Surrogate-model predictions

With surrogate DFT (r2SCAN), we obtain for Ag migration by the interstitial mechanism in La2O3 (space group P-3m1) (hexagonal, charge +2) a migration barrier of 1.41 eV.
Calculations on K_Si-Sc_Si in 4H-SiC (space group P6_3mc, No. 186) with surrogate hybrid DFT (HSE06) (remark: shallow levels aren't counted) yield a transition level above valence band (+1/0) of 0.36 eV.
With ML-estimated hybrid DFT (HSE06), we obtain for Cu_Si-Vac_O in zircon-type HfSiO4 a binding energy (positive if they attract) (Cu_Si(-2) + v_O(0) → Cu_Si–v_O(-2)) of 2.51 eV.
Calculations on Se_O-Ti_Hf in ferroelectric orthorhombic HfO2 with surrogate hybrid DFT (HSE06) (remark: shallow levels aren't counted) yield a transition level above valence band (+2/0) of 1.87 eV.
Calculations on Hf_Ga-K_Ga in GaN with surrogate hybrid DFT (HSE06) (remark: shallow levels aren't counted) yield a transition level above valence band (0/-1) of 0.99 eV.
With estimated DFT (r2SCAN), we obtain for Re_i migration in tetragonal ZrO2 (q=+2) a migration barrier of 2.38 eV.
Calculations on Hf on Al's site next to interstitial K in wurtzite AlN (space group P63mc) with estimated hybrid DFT (HSE06) (remark: shallow levels aren't counted) yield a transition level below conduction band (+2/+1) of 1.45 eV.
With ML-predicted DFT (r2SCAN), we obtain for Sb_i migration in bulk 2H-WS2 (q=+3) a migration barrier of 1.5 eV.
With surrogate hybrid DFT (HSE06), we obtain for Ta_Zn-Zr_Ga in InGaZnO4 (space group P2/m, No. 10) (ordered alloy) a binding energy (positive if they attract) (Ta_Zn(+2) + Zr_Ga(+1) → Ta_Zn–Zr_Ga(+3)) of -0.42 eV.
With surrogate hybrid DFT (HSE06), we obtain for As_i migration in rutile SnO2 (q=+1) a migration barrier of 0.75 eV.
Calculations on Ag_C-Ge_C in cubic diamond (C) with ML-predicted hybrid DFT (HSE06) (remark: shallow levels aren't counted) yield a transition level above valence band (-2/-3) of 5.26 eV.
Calculations on Ta migration by the interstitial mechanism in HfZrO4 (space group Pc) (ordered ferroelectric, charge +5) with estimated DFT (r2SCAN) yield a migration barrier of 2.46 eV.